Machine-learning estimates, not calculations

CaF2 in Fm-3m, P on F's site next to Ti on Ca's site / estimated HSE / binding energy (positive if they attract) (P_F(-2) + Ti_Ca(0) → P_F–Ti_Ca(-2)) 1.23 eV
monoclinic ZrO2 in P21/c, Mn on Zr's site next to interstitial Cr / ML-estimated HSE (remark: shallow levels aren't counted) / transition level above valence band (+5/+4) 0.16 eV
elemental silicon, substitutional aluminum atom paired with sodium at an interstitial site ($\mathrm{Al_{Si}}$–$\mathrm{Na_{i}}$) / ML-HSE / binding energy (positive if they attract) (between neutral defects) 1.71 eV
rutile tin(IV) oxide, copper at the tin position paired with potassium at the tin position ($\mathrm{Cu_{Sn}}$–$\mathrm{K_{Sn}}$) / surrogate HSE / binding energy (positive if they attract) (between neutral defects) 2.18 eV
anatase TiO2 in I41/amd, Ca on Ti's site next to a vacancy of Ti / ML-predicted HSE / binding energy (positive if they attract) (between neutral defects) 1.21 eV
germanium, substitutional tin atom paired with a substitutional zinc atom ($\mathrm{Sn_{Ge}}$–$\mathrm{Zn_{Ge}}$) / ML-estimated HSE / binding energy (positive if they attract) (Sn_Ge(0) + Zn_Ge(-2) + h⁺ → Sn_Ge–Zn_Ge(-1)) 0.1 eV
GaP in F-43m, Hf migration by the interstitial mechanism, zinc-blende, charge 0 / ML-predicted r²SCAN / migration barrier 1.58 eV
HfSiO4 in I41/amd, Cl on O's site next to interstitial C / ML-estimated HSE / binding energy (positive if they attract) (Cl_O(+1) + C_i(+1) → Cl_O–C_i(+2)) -0.23 eV
wurtzite GaN in P63mc, Li on Ga's site next to Sn on Ga's site / ML-HSE / binding energy (positive if they attract) (Fermi level at the valence band's top) 0.21 eV
4H-carborundum, fluorine at the carbon position paired with zinc at the silicon position ($\mathrm{F_{C}}$–$\mathrm{Zn_{Si}}$) / surrogate HSE (remark: shallow levels aren't counted) / transition level above valence band (+1/-1) 1.96 eV
alpha-Al2O3 in R-3c, Mg on Al's site next to W on Al's site / surrogate HSE (remark: shallow levels aren't counted) / transition level above valence band (+2/+1) 2.9 eV
baddeleyite-type hafnium(IV) oxide, boron at the hafnium position paired with lanthanum at the hafnium position ($\mathrm{B_{Hf}}$–$\mathrm{La_{Hf}}$) / surrogate HSE / binding energy (positive if they attract) (between neutral defects) 1.98 eV
indium gallium zinc oxide in P2/m, hafnium at the indium position paired with lanthanum at the gallium position ($\mathrm{Hf_{In}}$–$\mathrm{La_{Ga}}$), modeled as an ordered alloy / ML-estimated HSE / binding energy (positive if they attract) (Hf_In(+1) + La_Ga(0) → Hf_In–La_Ga(+1)) 0.18 eV
zircon-type ZrSiO$_{4}$, interstitial antimony diffusion, q=+1 / ML-estimated r²SCAN / migration barrier 0.5 eV
rutile germanium(IV) oxide, carbon at the oxygen position paired with nickel at an interstitial site ($\mathrm{C_{O}}$–$\mathrm{Ni_{i}}$) / surrogate HSE (remark: shallow levels aren't counted) / transition level above valence band (0/-1) 3.33 eV
bixbyite In2O3 in Ia-3, Be on In's site next to Ga on In's site / surrogate HSE (remark: shallow levels aren't counted) / transition level above valence band (+1/0) 0.96 eV